# Values estimated by a neural network for possibly hypothetical materials (not calculations)

Calculations on trigonal MgBr$_{2}$ (0001) covered by monoclinic Ca$_{3}$V$_{2}$O$_{8}$ (100) with ML-r²SCAN+rVV10 with HSE06 band edges yield a valence offset (film less substrate) of 0.3 eV.

With ML-r²SCAN+rVV10, we obtain for amorphous In$_{2}$O$_{3}$/SnO$_{2}$-doped ZnO (9.9 mol% In$_{2}$O$_{3}$ and 6.6 mol% SnO$_{2}$) (remark: a learned potential made the glass) a formation energy of -1.6 eV/atom.

Calculations on the (110) facet of Tm$_{3}$Sb$_{2}$O (space group I4/mmm) with ML-r2SCAN meta-GGA yield a surface energy of 0.7 J/m2.

With ML-HSE06 hybrid DFT, we obtain for Cs2PtS2 (space group C2/m) a predicted band gap of 2.1 eV.

With ML-HSE06 + spin-orbit coupling, we obtain for GaSb/InP$_{0.9375}$As$_{0.0625}$ on InP(001) (remark: this method failed a lab check) a hole barrier from the first layer into the second of 1.2 eV.

With ML-r²SCAN+rVV10, we obtain for Fr6H26C32O9 (space group P1) an electron effective mass of 4 m_e.

With ML-r²SCAN+rVV10, we obtain for the (010) facet of C$_{14}$H$_{9}$F$_{3}$N$_{4}$O (space group P-1) an ionization potential of 5.7 eV.

With ML-r²SCAN with hybrid band edges, we obtain for amorphous Sc$_{0.6}$Si$_{0.4}$N$_{1.13}$ deposited on 3C-SiC (remark: a learned potential made the glass; this method failed a lab check) an electron barrier of 1.6 eV.